Estimated by a model fitted to DFT

At the ML-predicted r2SCAN+rVV10 level, NiGe(001) [Pnma] on top of CaMoO₄(001) [I4₁/a] (remark: this method failed a lab check: work of separation) shows an interfacial work of separation of 0.63 J m-2. According to ML-predicted r2SCAN+rVV10, Fe₂B(101) [I4/mcm] on top of YCu₅(101̄0) [P6/mmm] has an interfacial work of separation of 3.13 J m-2. According to ML-predicted r2SCAN+rVV10, BAs(110) [F4̄3m] on top of SrS₂(112) [I4/mcm] has an interfacial work of separation of 0.73 J m-2. At the ML-predicted r2SCAN+rVV10 level, TaB(001) [Cmcm] on top of Ba₂ZnN₂(101) [I4/mmm] (remark: this method failed a lab check: work of separation) shows an interfacial work of separation of 1.45 J m-2. At the ML-predicted r2SCAN+rVV10 level, LuNiSb(110) [F4̄3m] on top of CsICl₂(101̄1) [R3̄m] shows an interfacial work of separation of 2.07 J m-2. At the ML-predicted r2SCAN+rVV10 level, Ti₂InN(101̄0) [P6₃/mmc] on top of RbCl(100) [Fm3̄m] (remark: this method failed a lab check: work of separation) shows an interfacial work of separation of 0.18 J m-2. According to ML-predicted r2SCAN+rVV10, Ni₃B(001) [Pnma] on top of Ta₂Se(001) [P4/nmm] has an interfacial work of separation of 1.53 J m-2. At the ML-predicted r2SCAN+rVV10 level, Co₂FeAl(110) [Fm3̄m] on top of YSi(010) [Cmcm] shows an interfacial work of separation of 2.49 J m-2. According to ML-predicted r2SCAN+rVV10, P-3m1 Zr5Te6(11-20) on I4/mcm KInTe2(110) (remark: this method failed a lab check: work of separation) has an interfacial work of separation of 1.04 J m-2. According to ML-predicted r2SCAN+rVV10, LiPb(101̄1) [R3̄m] on top of Nb₃Se₄(112̄0) [P6₃/m] has an interfacial work of separation of 0.9 J m-2. At the ML-predicted r2SCAN+rVV10 level, LaRh(010) [Cmcm] on top of Pt₂Ge₃(100) [Pnma] shows an interfacial work of separation of 2.47 J m-2. At the ML-predicted r2SCAN+rVV10 level, NaBr(100) [Fm3̄m] on top of SrZn₂As₂(101̄1) [P3̄m1] shows an interfacial work of separation of 0.44 J m-2.